LiAlCr2Fe6P3O20 (P2) by ML-r²SCAN+U => volume 10.8 Å³/atom
As2 Fe2 O1 S3 Si2 (P1̄) by ML-r²SCAN+D4 => volume 19.0 Å³/atom
Ag2 Hf9 Rh1 S6 Se12 (P6₃mc) by ML-r2SCAN => volume 23.4 Å³/atom
B1 F4 H5 Sc2 (C2/c) by ML-r²SCAN+rVV10 => volume 9.41 Å³/atom
La1 Ni2 P1 Sn1 (I4mm) by ML-r2SCAN => volume 18.0 Å³/atom
Mn1 Os1 Ta2 (P2₁/c) by ML-r2SCAN => volume 15.2 Å³/atom
Co2 La1 O3 (Pmmn) by ML-r2SCAN => volume 13.4 Å³/atom
Cu1 Pd1 Sc1 Y1 (F4̄3m) by ML-r2SCAN => volume 19.3 Å³/atom
HfMnAlV3PdRh (P1) by ML-r2SCAN => volume 14.8 Å³/atom
Co2 Cu2 Mg1 Sr1 (Imm2) by ML-r2SCAN => volume 17.2 Å³/atom
Cd1 Ru2 Sn1 Sr1 (P4/nmm) by ML-r2SCAN => volume 22.0 Å³/atom
Zr2N2Te (I4/mmm) by ML-r²SCANh => volume 17.8 Å³/atom